Surrogate-model predictions for possibly hypothetical materials:

When O3 P1 Sb1 (P21/c) is calculated with ML-r²SCAN, the G is 14 GPa.
When S1 Te6 Y5 (P-4) is calculated with ML-r2SCAN+rVV10, the G is 31 GPa.